Compound & Method & Result \\
\hline
P4/mmm CoPt(101) on Pm-3m MgAu(110), fit 4 & ML-r2SCAN+rVV10 & work function difference (CoPt minus MgAu) 0.93 eV \\
PtSi(100) on an YPd$_3$(100) substrate & ML-r2SCAN+rVV10 & work function difference (PtSi minus YPd$_3$) 0.37 eV \\
Sn(110) on a Ti(10-11) substrate, lattice match 4 & ML-r2SCAN+rVV10 & work function difference (Sn minus Ti) 0.57 eV \\
Pnnm CrB4(101) on Fm-3m TiN(100) & ML-r2SCAN+rVV10 & work function difference (CrB$_4$ minus TiN) 2.52 eV \\
P63/mmc Pt2B(10-10) on R-3m Sb(0001) & ML-r2SCAN+rVV10 & work function difference (Pt$_2$B minus Sb) 1.13 eV \\
I41/amd Sn(100) on I4/mcm CuAl2(110) & ML-r2SCAN+rVV10 & work function difference (Sn minus CuAl$_2$) -0.39 eV \\
ScGe(111) on a RuAl(110) substrate, lattice match 2 & ML-r2SCAN+rVV10 & work function difference (ScGe minus RuAl) -0.69 eV \\
PrMg(111) on a Ru$_5$Si$_3$(100) substrate & ML-r2SCAN+rVV10 & work function difference (PrMg minus Ru$_5$Si$_3$) -1.91 eV \\